Values estimated by a neural network for possibly hypothetical materials (not first-principles results).

With ML-RPBE, we obtain for TaGe$_2$(001) surface (I4/mmm, #139) an adsorption energy of atomic chlorine at the GGA-RPBE level of -0.70 eV.

With ML-DFT-r2SCAN, we obtain for the Ir$_2$Si–Ga$_2$AsSb(001) interface a γ$_{int}$ of 0.79 J/m2.

Calculations on CoSc$_3$O$_6$ (R32, #155) with ML-DFT-r2SCAN yield a bulk modulus of 196 GPa.

With ML-HSE06+SOC, we obtain for AlAs0.9375Sb0.0625/GaAs on InP(001) (remark: this method failed a lab check) a conduction band discontinuity ΔE$_c$ (positive if higher in GaAs) of -0.38 eV.

With ML-DFT-HSE06, we obtain for a beryllium monovacancy (V$_{Be}$) in BeO (P6$_3$mc, #186) (remark: further charges may be stable) an acceptor ionization energy (1-/0) of 1.74 eV.

With ML-r2SCAN+rVV10 with HSE06 band edges, we obtain for a Pnma BaCO$_3$(101)/Fm$\bar{3}$m CaO(100) junction, coincidence cell 2 a valence band discontinuity ΔE$_v$ (positive if higher in BaCO$_3$) of -1.41 eV.

Calculations on CaRuMg$_3$(110) surface (Pm$\bar{3}$m, #221) with an ML model of the study of adsorption in HSE06+D4 (starting from r2SCAN's structures) yield a ΔE$_{ads}$ of Cl (HSE06-D4) of -2.59 eV.

With ML-DFT-HSE06, we obtain for MnMg$_2$Te$_3$ (Cc, #9) an estimated E$_{gap}$ of 3.17 eV.

Calculations on Tl$_2$Cr$_2$ZrTe$_4$(010) surface (C222, #21) with ML-DFT-r2SCAN yield a N adsorption energy (r2SCAN) of 1.05 eV.

With ML-r2SCAN+rVV10 with HSE06 band edges, we obtain for Immm RbO(001) on P63/mmc BN(0001) a valence band discontinuity ΔE$_v$ (positive if higher in RbO) of 4.24 eV.

Calculations on Sr2Au4GaGe3 (P-4m2) with ML-DFT-r2SCAN yield a plasma frequency ω$_p$ of 5.19 eV.

Calculations on Co$_2$Ti$_2$O$_7$ (Pa$\bar{3}$, #205) with ML-HSEsol yield an electronic dielectric constant of 6.65.